Machine-learning estimates, not calculations

According to ML-predicted r²SCAN+rVV10, 4H SiC (0001)A grown on AgScO2 (0001) (R-3m) has a work of separation of 1.99 J/m². According to ML-predicted r²SCAN+rVV10, In (101) (I4/mmm) grown on Pt2Ge3 (001) (Pnma) has a work of separation of 1.64 J/m². According to ML-predicted r²SCAN+rVV10, KMgF3 (100) (Pm-3m) grown on SrO2 (001) (I4/mmm) has a work of separation of 0.45 J/m². According to ML-predicted r²SCAN+rVV10, Zr (0001) deposited on Na2O (111) (remark: this method failed a lab check: a work of adhesion's change between two substrates) has a work of separation of 0.7 J/m². According to ML-predicted r²SCAN+rVV10, CoGe (110) (C2/m) grown on NdSe (100) (Fm-3m) has a work of separation of 2.03 J/m². According to ML-predicted r²SCAN+rVV10, YH2 (111) (Fm-3m) grown on Na2PtO2 (010) (Immm) (remark: this method failed a lab check: work of separation) has a work of separation of 1.07 J/m². According to ML-predicted r²SCAN+rVV10, HoRh (100) (Pm-3m) grown on ScAl3 (100) (Pm-3m) has a work of separation of 4.09 J/m². According to ML-predicted r²SCAN+rVV10, LaScO3 (100) (Pnma) grown on XeF4 (10-2) (P2_1/c) has a work of separation of 2.61 J/m².